Rough figures, taken from calculations and perturbed at random

formula, space group, system, theory, remark, result
monoclinic HfO2, -, Si at a site normally held by Hf next to Sr occupying one Hf site, approximate HSE06, some electrons of Si_Hf–Sr_Hf(-4) may be the host's own, -2/-4 ionization level above the VBM 5.73 eV
quartz-type GeO2, -, nearest-neighbour pair of F occupying one O site and the O vacancy, approximate HSE06, -, defect-pair binding energy for F_O(+1) + v_O(0) → F_O–v_O(+1) -0.12 eV
cuprite Cu2O, -, interstitially diffusing In with charge +1, approximate r2SCAN, -, migration energy (in all three dimensions) 0.89 eV
wurtzite AlN, -, V_Al vacancy, approximate HSE06, v_Al can rearrange into a lower defect, transition level for -1/-2 relative to the VBM 2.49 eV
zinc-blende InP, F-43m, C substituting for P adjacent to substitutional Cd on the In site, approximate HSE06, C_P–Cd_In(+2) can rearrange into a lower defect; the host may rearrange around C_P–Cd_In(+2); C_P–Cd_In can rearrange into a lower defect, ε(+2/-1) measured down from the conduction band edge 1.1 eV
zinc-blende GaP, F-43m, "extra, interstitial H atom beside a Mg atom occupying a Ga site", approximate HSE06, -, energy gain upon Mg_Ga(-1) + H_i(+1) → Mg_Ga–H_i(0) 0.5 eV
wurtzite GaN, -, nearest-neighbour pair of B occupying one Ga site and a single B atom replacing Ga, approximate HSE06, -, "energy lowering upon pairing, B_Ga(0) + B_Ga(+1) → B_Ga–B_Ga(+1) 0.66 eV"
diamond cubic Si, Fd-3m, one Ge atom in place of a host Si atom paired with Pt substituting for Si at nearest-neighbour distance, approximate HSE06, -, binding energy (positive if they attract) (between neutral defects) -0.08 eV